# A fitted model's guesses for real and hypothetical materials

formula, symmetry, theory, cv at 298 K [J/(g K)]
Au3Ga, Pm-3m, ML-DFT (r2SCAN), 0.152
AgInN2Se6, P-31c, ML-r2SCAN+rVV10, 0.308
Zr2F5, Im-3m, ML-DFT (r2SCAN), 0.546
NdZrSbO6, P4_2nm, ML-DFT (r2SCAN), 0.384
Ba3AuAlO6, P21/c, ML-DFT (r2SCAN), 0.308
strontium metaniobate, Pbam, ML-DFT (r2SCAN), 0.466
Mn4CrSi3, I4/mcm, ML-DFT (r2SCAN), 0.491
RaGd2O4, P2_1/m, ML-DFT (r2SCAN), 0.251
Ca2LuSbO6, P2_1/c, ML-DFT (r2SCAN), 0.415
La2O2(SO4), C2/c, ML-DFT (r2SCAN), 0.402
Sr7CdGa4W2O20, P-1, ML-DFT (r2SCAN), 0.403
YIrAl, Pnma, ML-DFT (r2SCAN), 0.227
Ba2MnGe2O7, Fdd2, ML-r2SCAN+U, 0.400
In2Te, P31m, ML-r2SCAN+rVV10, 0.208
NbCa2MnO6, R3, ML-r2SCAN+U, 0.608
InWO4, Cmmm, ML-r2SCAN+U, 0.310